# ML estimates for known or invented materials (not simulated directly)

brownmillerite-type Sr2Fe2O5 (010) surface [Ima2]; ML-r²SCAN+rVV10; ionization potential: 5.08 eV
SrScGa3CuAg7 [F-43m]; ML-r2SCAN; formation enthalpy: -0.12 eV atom⁻¹
alpha-magnesium orthogermanate, Cu_Mg center; an ML model of the study of a defect (r²SCAN, against HSE06's band edges) (remark: further charges may be stable); ΔHf of the defect at EF = E_VBM + Eg/2 in its most favorable growth limit: 0.50 eV
Sr3Mg2SiGeO9 [Imm2]; ML-r2SCAN; electron band mass: 0.46 m₀
BL MgSe5; ML-r²SCAN+rVV10 (remark: this method failed a lab check); separation energy per unit area: 0.291 J/m²
PdPtIrSiGa2 [P2_1/c]; ML-r²SCAN+rVV10; formation enthalpy: -0.66 eV atom⁻¹
BaPtSe3 [Pnma], H_i center; ML-r²SCAN+rVV10 with HSE06 band edges (remark: further charges may be stable); (+/0) level relative to the valence band maximum: 0.79 eV
amorphous SiO2/HfO2 with a mixed-oxide dipole layer (50% Ac, 50% P); ML-r2SCAN (remark: a learned potential made the glass; this method failed a lab check; the HfO2 is largely crystalline); threshold-voltage change (ΔVTH): -0.501 V
a-Hf–Y–O–N (31.9 at.% Hf, 7.5 at.% Y, 32.2 at.% O and 28.5 at.% N); ML-r²SCAN+rVV10 (remark: a learned potential made the glass); Young modulus: 151 GPa
β-W(111)/orthorhombic Cs2Se3(110) Schottky contact; ML-r²SCAN+rVV10 with HSE06 band edges (remark: this method failed a lab check); n-type barrier height: 1.20 eV
trigonal HfSe2(0001)/aragonite-type NdBO3(101) interface; ML-r²SCAN+rVV10 with HSE06 band edges (remark: 4f levels left out); valence band offset ΔEv (positive if lower in NdBO3): 0.63 eV
RbZnInAs2 [C2/m]; ML-r²SCAN+rVV10; effective mass of a hole (m*h): 0.55 m₀